Estimated by a model fitted to DFT

compound & symmetry & case & functional & remark & result \\
\hline
HfZrO4 & Pc & nearest-neighbor pair of a vacant Zr site and a Sr atom occupying a Zr site, an ordered alloy & surrogate HSE06 & - & defect-pair binding energy for Sr_Zr(-2) + v_Zr(-4) → Sr_Zr–v_Zr(-6) -0.68 eV \\
zinc-blende GaAs & - & complex of substitutional C on the As sublattice and a Ga_As substitution & estimated HSE06 & - & binding energy (positive if they attract) (C_As(-1) + Ga_As(+1) → C_As–Ga_As(0)) 0.48 eV \\
4H-SiC & P63mc & nearest-neighbour pair of one N atom in an interstitial position and substitutional Ti on the C site & ML-HSE06 & shallow levels aren't counted & 0/-1 level below the conduction band minimum 1.09 eV \\
Si2N2O & Cmc21 & complex of the Cl_N substitutional defect and F on the N sublattice at nearest-neighbour separation & ML-HSE06 & - & binding energy of the pair in charge state -2 1.19 eV \\
YF3 & - & I(F) diffusing via V(F) in charge state -1, orthorhombic & ML-predicted HSE06 & - & hopping barrier for long-range diffusion 2.25 eV \\
rutile TiO2 & - & diffusing Se interstitials carrying total charge -2 & ML-HSE06 & - & migration enthalpy 1.49 eV \\
beta-Si3N4 & - & substitutional Sn on the Si site and Ba on the Si sublattice side by side & estimated HSE06 & shallow levels aren't counted & ε(+1/0) above the valence band maximum 0.61 eV \\
cubic Y2O3 & Ia-3 & interstitial Cu paired with a single Fe atom replacing Y at nearest-neighbour distance & surrogate HSE06 & - & neutral-state association energy 2.93 eV \\
α-quartz SiO2 & P3221 & Be at an interstitial site and Mg occupying one Si site side by side & ML-HSE06 & shallow levels aren't counted & energy of the 0/-1 transition above the valence band top 6.4 eV \\
c-elemental silicon & - & substitutional C dopant next to a vanadium interstitial defect & ML-estimated DFT-HSE06 & shallow levels aren't counted & (+1/0) level relative to the valence band maximum 0.79 eV \\
rhombohedral LaAlO3 & - & tin at a lanthanum site paired with a V_Al vacancy & surrogate HSE06 & - & stabilization energy of the pair in Sn_La(+1) + v_Al(-3) → Sn_La–v_Al(-2) 0.9 eV \\
monoclinic ZrO2 & - & F_i interstitial beside substitutional zirconium on the oxygen sublattice & surrogate HSE06 & shallow levels aren't counted & transition level below conduction band (0/-1) 1.16 eV \\
zinc-blende CdTe & F-43m & complex of Fe on the Cd site and Na substituting for Cd & ML-predicted HSE06 & - & binding energy of the pair in charge state -1 0.07 eV \\
HfO2 & Pca21 & B migration by the interstitial mechanism, polar orthorhombic, charge -3 & ML-predicted HSE06 & - & migration barrier 1.43 eV \\
zinc-blende InP & - & Ca_In-Zn_In complex & ML-estimated HSE06 & - & complex binding energy for total charge -2 -0.28 eV \\
Al2O3 & R-3c & vacancy-assisted C on O sites (with V_O) with charge +2, corundum & surrogate HSE06 & - & migration barrier 2.58 eV \\
tetragonal SrTiO3 & I4/mcm & Mg on Ti's site next to Zr on Sr's site & ML-HSE06 & - & binding energy associated with Mg_Ti(-2) + Zr_Sr(+1) → Mg_Ti–Zr_Sr(-1) 0.16 eV \\
wurtzite ZnO & - & Nb in place of one Zn atom next to a Sn_Zn substitution & estimated HSE06 & - & energy gain upon Nb_Zn(+1) + Sn_Zn(+1) + e⁻ → Nb_Zn–Sn_Zn(+1) 0.28 eV \\
MgO & Fm-3m & Li-on-Mg substitution as a nearest neighbour of a single Ni interstitial & estimated HSE06 & - & defect-pair binding energy for Li_Mg(-1) + Ni_i(0) → Li_Mg–Ni_i(-1) 0.4 eV \\
zinc-blende SiGe & - & Sr on Si's site next to interstitial H, an ordered alloy & ML-HSE06 & shallow levels aren't counted & thermodynamic charge transition level (0/-1) from the valence band 0.49 eV \\
wurtzite AlN & - & As occupying one N site as a nearest neighbour of Be occupying one Al site & estimated HSE06 & shallow levels aren't counted & transition level above valence band (+1/0) 1.56 eV \\
wurtzite BeO & P63mc & single Ni interstitial with N on the O sublattice as its nearest neighbour & ML-HSE06 & - & association energy for N_O(-1) + Ni_i(+2) → N_O–Ni_i(+1) 3 eV \\
Y3Al5O12 & Ia-3d & +3 state of I(O) diffusing via V(O), garnet & ML-estimated r2SCAN & - & migration enthalpy 2.47 eV \\
quartz-type GeO2 & - & Cu_Ge-V_Ge complex & ML-HSE06 & shallow levels aren't counted & E_C − ε(0/-1) 3.7 eV \\
hexagonal BN & - & W_B-Co_i complex & surrogate HSE06 & shallow levels aren't counted & location of ε(+2/+1) above the valence band edge 2.24 eV \\
diamond-cubic Ge & Fd-3m & nearest-neighbour pair of the Ge monovacancy and the Na interstitial & surrogate HSE06 & - & pair binding energy (v_Ge(-2) + Na_i(+1) → v_Ge–Na_i(-1)) 0.97 eV \\
bixbyite In2O3 & - & Mo replacing an In atom next to Sr substituting for In & estimated HSE06 & shallow levels aren't counted & +2/+1 thermodynamic level below the CBM 0.59 eV \\
cuprite (red copper oxide) & - & vanadium interstitial paired with Cu-site Ba & surrogate HSE06 hybrid DFT & - & E$_{b}$ (positive means attraction) for Ba$_{\mathrm{Cu}}^{+}$ + vanadium$_{\mathrm{i}}^{0}$ ⇌ (Ba$_{\mathrm{Cu}}$-vanadium$_{\mathrm{i}}$)$^{+}$ 0.16 eV \\
diamond & - & complex of palladium replacing a carbon atom and a potassium interstitial & ML-estimated HSE06 & - & binding energy associated with Pd_C(0) + K_i(+1) → Pd_C–K_i(+1) 0.93 eV \\
β-Ga2O3 & - & nearest-neighbour pair of Sc occupying one Ga site and one La atom in place of a host Ga atom & ML-estimated HSE06 & - & stabilization energy of the pair in La_Ga(+1) + Sc_Ga(0) → La_Ga–Sc_Ga(+1) 0.11 eV \\
zinc-blende BAs & - & Lu in place of one B atom paired with substitutional Na on the B sublattice & ML-predicted HSE06 & - & binding energy (positive if they attract) (Lu_B(0) + Na_B(-1) → Lu_B–Na_B(-1)) 0.46 eV \\
crystalline InGaZnO4, with Ga and Zn ordered in rows & - & nearest-neighbour pair of one Sn atom in place of a host Ga atom and Se substituting for O & surrogate HSE06 & - & binding energy (attraction positive) for Se_O(+1) + Sn_Ga(+1) → Se_O–Sn_Ga(+2) -0.5 eV \\